Machine-learning estimates for real and hypothetical materials:

Q: What does ML-r²SCAN+rVV10 give for Y2Ca2AsPS2 (R-3m)?
A: The shear modulus is 51 GPa.

Task: estimate the ML-r²SCAN+rVV10 result for Ba4CaO5 (R-3m).
Answer: bulk modulus 84 GPa